Sn3AlGaN4 (P3m1) was studied in ML-r²SCAN+rVV10, where its predicted band-gap energy equals 0.00 eV.